ML-DFT-r2SCAN predicts that orthorhombic LaGe (Cmcm) has a lowest plasmon frequency of 13 eV.

ML-DFT-r2SCAN gives orthorhombic Ca₄Cu₃Au (Pmm2) a lowest plasmon frequency of 9 eV.

ML-DFT-r2SCAN gives Ca3Al4In2 (C2/m) a lowest plasmon frequency of 12 eV.

ML-DFT-r2SCAN predicts that Sr4Pd2GeSi (C2/m) has a lowest plasmon frequency of 11 eV.

ML-DFT-r2SCAN gives Li7CuSi2 (Pnma) a lowest plasmon frequency of 12 eV.

ML-r2SCAN+rVV10 gives BaAlN (C2/m) a lowest plasmon frequency of 9 eV.

ML-DFT-r2SCAN gives TiRuIr (I4mm) a lowest plasmon frequency of 12 eV.

ML-DFT-r2SCAN predicts that monoclinic Sr₄IrGa (C2/c) has a lowest plasmon frequency of 9 eV.

ML-DFT-r2SCAN predicts that orthorhombic Nb₁₄FeSb (Cmmm) has a lowest plasmon frequency of 19 eV.

ML-DFT-r2SCAN gives orthorhombic Y₄AlS₃ (Cmmm) a lowest plasmon frequency of 15 eV.

ML-DFT-r2SCAN predicts that Sc2TiFeCo2Ir2 (P4mm) has a lowest plasmon frequency of 14 eV.

ML-DFT-r2SCAN gives tetragonal MgZr₄Ag (P4/mmm) a lowest plasmon frequency of 14 eV.